Estimates, from a fitted model

For each compound: ML-estimated refractive index; ML-estimated band gap [electron-volts]; ML-estimated volume per atom [Å³]; ML-estimated melting temperature [K]
KGdSnO₄ is 1.91 4.50 14.8 1902
CsAgN2O6 is 1.63 3.74 15.8 551
RbLuMo₃O₈ is 2.43 1.35 12.7 1688
MgNaP₃S₉ is 2.11 3.04 23 754
BaAgF₃ (Pm-3m) is 1.57 4.38 17.3 1080
RbBSi₂O₆ is 1.57 7.39 12.9 1438
Ba₀.₂Ca₀.₈₃Mn₀.₈₄Mg₀.₁₁₅Fe₀.₀₁₅C₂O₆ is 1.69 4.43 11.3 1243
MgGeAs₂ is 3.24 1.49 24 1056